Ta3Zr on amorphous HfO2 / ML-r2SCAN meta-GGA (remark: a learned potential made the glass) / unrelaxed work of separation 3.39 J m⁻²
AgCa on amorphous HfO2 with 4.5 O/nm² between them / ML-r2SCAN meta-GGA (remark: a learned potential made the glass) / unrelaxed work of separation 3.15 J m⁻²
amorphous Al2O3 with a crystalline IrRu overlayer, with 2 interfacial O atoms per nm² / ML-r2SCAN meta-GGA (remark: a learned potential made the glass) / unrelaxed work of separation 1.41 J m⁻²
amorphous HfSiO4 with a crystalline W3PbC4 overlayer, with 4.5 interfacial O atoms per nm² / ML-r2SCAN meta-GGA (remark: a learned potential made the glass) / unrelaxed work of separation 1.49 J m⁻²